{"compound": "Ba3Zr2O7", "space_group": "Ama2", "system": "(100) surface plane", "method": "ML-r2SCAN", "ionization potential [eV]": 3.97}
{"compound": "BaSrCaH4F2", "space_group": "I4mm", "system": "(105) surface", "method": "ML-r2SCAN", "ionization potential [eV]": 4.20}
{"compound": "ScIn4N5", "space_group": "Pnnm", "system": "(110) surface", "method": "ML-r2SCAN", "ionization potential [eV]": 5.04}
{"compound": "LiAl2PSe2", "space_group": "Cmc21", "system": "(010) surface plane", "method": "ML-r2SCAN", "ionization potential [eV]": 5.49}